Estimates, from a fitted model

# ML-estimated band gap [eV]; ML-estimated thermal conductivity k [W/(m K)]; ML-estimated incompressibility [GPa]; ML-estimated melting point [kelvins]
BaPH3O4 | 7.22 1.8 36 890
Cs0.99YTe3H0.01O8 | 3.42 1.1 37 1200
Cu2.9Mg0.1O4 | 1.09 6.5 140 1200
CsLaO2 | 4.48 1.9 67 1900
Ho2SeO8 | 4.40 2.8 100 1300
LaMn1.4Ba5.6O12 | 1.26 1.1 80 1600
PdB2O3F2 | 2.66 10 72 1000
I-4 ZnCu0.1Ag1.9SnTe4 | 0.80 1.1 39 960
BaNdAgTe3 | 1.47 0.8 37 1400
BaNaZn6Sb2P3 | 0.43 1.3 51 1200
LaMg3As3 | 0.88 3.2 54 1600
Cd5Cl4I4Se2Zn | 2.88 0.54 23 840
Rb3Tb2DyH0.3Te5.7 | 1.86 0.9 28 1500
Li6Be3FeSi3S13 | 2.75 2.8 54 1300
LiV0.15P0.85CuO4 | 2.99 3.2 80 1200
Cs2Ga1.9In0.1Se5 | 2.20 0.63 17 970
KGe2NO7 | 4.33 1.5 43 840
CuSm(PSe3)2 | 1.71 1.8 34 1100
Sb1.98Te4Ge2As0.02Se | 0.60 0.51 40 770
Sr2EuTaIr3O12 | 0.82 2.3 150 1700
SnH5CI2.34N2Br0.66 | 1.73 1.1 10 530
P63/mmc WS0.87Se1.13 | 1.78 39 55 1600
Cmcm Sn2I3SbSe0.08S1.92 | 1.58 0.53 20 680
RbNb(SiO3)3 | 4.74 2.2 68 1600
RbDyTe2 | 2.29 1.5 30 1600
Rb3Sb2F9 | 5.13 0.8 18 730
PrEr3S6 | 2.29 1.5 78 1900
Cu1.44Ag0.16Zn1.25Sn0.98Se4 | 1.04 2.0 55 1100
Pmn21 Cu2CdGeS3.39Se0.61 | 1.89 1.5 75 1200
NaBr0.9N0.1 | 4.63 1.1 21 850
Cd0.86Mn0.14Se | 1.99 2.6 52 1300
Te0.9O0.1I4 | 1.22 0.44 10 470